Estimated by a model fitted to DFT

[ML-r²SCAN+rVV10] Pnma ThS2(100) on P63/mmc MoTe2(0001): work of separation (WoS) = 0.3 J m⁻²
[ML-r²SCAN+rVV10] Ta-terminated CuAl2-structured ditantalum boride (001)/Cu₃Au (111) interface (remark: this method has passed no lab check, and failed one on pairs that react): interfacial cleavage energy = 4 J m⁻²